Machine-learning estimates, not calculations

When Zr-vacancy-assisted migration of Zr-site Si in tetragonal O2Zr in P4_2/nmc (charge state -4) is calculated with surrogate r2SCAN, the migration barrier is 3.36 eV.
When Si-vacancy-assisted migration of Si-site I in 3C-CSi in F-43m (charge state -1) is calculated with ML-estimated r2SCAN, the migration barrier is 4.5 eV.